ZrNbNi6 (Pmm2)
functional: ML-DFT (r2SCAN)
imaginary part of the interband dielectric function at 0.5 eV: 50

WPt$_{2}$Cu$_{4}$Fe$_{2}$ (P$\bar{6}$)
functional: ML-DFT (r2SCAN)
imaginary part of the interband dielectric function at 0.5 eV: 75

CaLa3Ir12 (R-3m)
functional: ML-DFT (r2SCAN)
imaginary part of the interband dielectric function at 0.5 eV: 92

ScIn8Au4 (I4/mmm)
functional: ML-DFT (r2SCAN)
imaginary part of the interband dielectric function at 0.5 eV: 113

CrAg$_{5}$Si$_{2}$ (Pbam)
functional: ML-DFT (r2SCAN)
imaginary part of the interband dielectric function at 0.5 eV: 71

Mg$_{3}$Ti$_{3}$O (Fd$\bar{3}$m)
functional: ML-DFT (r2SCAN)
imaginary part of the interband dielectric function at 0.5 eV: 66

AuSrCuMg$_{3}$Y$_{3}$ (P$\bar{6}$)
functional: ML-DFT (r2SCAN)
imaginary part of the interband dielectric function at 0.5 eV: 80

Ag$_{2}$MgBa (Pnma)
functional: ML-DFT (r2SCAN)
imaginary part of the interband dielectric function at 0.5 eV: 78

Bi$_{3}$Zr$_{5}$B (P6$_{3}$/mcm)
functional: ML-DFT (r2SCAN)
imaginary part of the interband dielectric function at 0.5 eV: 57

PdAg$_{6}$In$_{12}$ScBa$_{4}$ (Imm2)
functional: ML-DFT (r2SCAN)
imaginary part of the interband dielectric function at 0.5 eV: 76

Sr$_{2}$BeAgGe$_{4}$Pd$_{5}$ (P$\bar{6}$)
functional: ML-DFT (r2SCAN)
imaginary part of the interband dielectric function at 0.5 eV: 76

CaLa4Bi5 (Immm)
functional: ML-r2SCAN+rVV10
imaginary part of the interband dielectric function at 0.5 eV: 17.8

Ni$_{9}$TiGe$_{2}$ (Cmmm)
functional: ML-DFT (r2SCAN)
imaginary part of the interband dielectric function at 0.5 eV: 54

SbP$_{3}$ (Im$\bar{3}$)
functional: ML-DFT (r2SCAN)
imaginary part of the interband dielectric function at 0.5 eV: 13.7

Au$_{3}$Ru$_{4}$Ir$_{2}$La$_{9}$ (P4/mmm)
functional: ML-DFT (r2SCAN)
imaginary part of the interband dielectric function at 0.5 eV: 50

Hf2BaNiCu2Ga3 (Amm2)
functional: ML-DFT (r2SCAN)
imaginary part of the interband dielectric function at 0.5 eV: 40.7

Zr$_{2}$Ge (I4/mcm)
functional: ML-DFT (r2SCAN)
imaginary part of the interband dielectric function at 0.5 eV: 38.4

Ni$_{6}$Dy$_{15}$SbAs$_{6}$ (I4/mcm)
functional: ML-DFT (r2SCAN)
imaginary part of the interband dielectric function at 0.5 eV: 49

BaSr2ScPt (P4/mmm)
functional: ML-DFT (r2SCAN)
imaginary part of the interband dielectric function at 0.5 eV: 37.9

InCoTa2 (P4/mmm)
functional: ML-DFT (r2SCAN)
imaginary part of the interband dielectric function at 0.5 eV: 46

GaInMg$_{7}$Ca$_{7}$ (I4/mcm)
functional: ML-DFT (r2SCAN)
imaginary part of the interband dielectric function at 0.5 eV: 89

Be$_{2}$LaN$_{2}$ (I4/mcm)
functional: ML-r2SCAN+rVV10
imaginary part of the interband dielectric function at 0.5 eV: 6.4

Ga$_{3}$ZnIr$_{4}$Sr$_{2}$ (P$\bar{4}$m2)
functional: ML-DFT (r2SCAN)
imaginary part of the interband dielectric function at 0.5 eV: 48

Zn$_{2}$Pd$_{2}$K$_{3}$P$_{4}$ (P$\bar{3}$m1)
functional: ML-DFT (r2SCAN)
imaginary part of the interband dielectric function at 0.5 eV: 6.4

Ir$_{2}$Mg$_{2}$Ta (C2/m)
functional: ML-DFT (r2SCAN)
imaginary part of the interband dielectric function at 0.5 eV: 31.3

Ca3HfZnRh3 (Cmcm)
functional: ML-DFT (r2SCAN)
imaginary part of the interband dielectric function at 0.5 eV: 58

Al$_{2}$Ni$_{3}$ (P4/mmm)
functional: ML-DFT (r2SCAN)
imaginary part of the interband dielectric function at 0.5 eV: 62

Sc$_{8}$P$_{3}$N$_{3}$O (R$\bar{3}$m)
functional: ML-DFT (r2SCAN)
imaginary part of the interband dielectric function at 0.5 eV: 28.8

Zn$_{3}$Fe$_{12}$Ta (P4/mmm)
functional: ML-DFT (r2SCAN)
imaginary part of the interband dielectric function at 0.5 eV: 86

Al$_{2}$Si$_{2}$Ag$_{5}$Pt$_{5}$ (P$\bar{4}$m2)
functional: ML-DFT (r2SCAN)
imaginary part of the interband dielectric function at 0.5 eV: 61

Rh$_{2}$MnV (P4/mmm)
functional: ML-DFT (r2SCAN)
imaginary part of the interband dielectric function at 0.5 eV: 51

HfPb (P6/mmm)
functional: ML-DFT (r2SCAN)
imaginary part of the interband dielectric function at 0.5 eV: 30.5